# Neural-network predictions for possibly hypothetical materials

ML-r2SCAN meta-GGA predicts that SeAlBi [Pbcm, orthorhombic] has a formation energy per atom of -0.52 eV per atom.
ML-r2SCAN meta-GGA gives Sb2Cu3P4 [Ibam, orthorhombic] a B0 of 78 GPa.
ML-r2SCAN meta-GGA predicts that La3FePt2Sn3 intermetallic [P-62m, hexagonal] has a formation energy per atom of -0.89 eV per atom.
ML-r2SCAN meta-GGA gives ZrIr on amorphous SiO2 (remark: a learned potential made the glass) an unrelaxed interfacial separation energy per unit area of 2.16 J/m^2.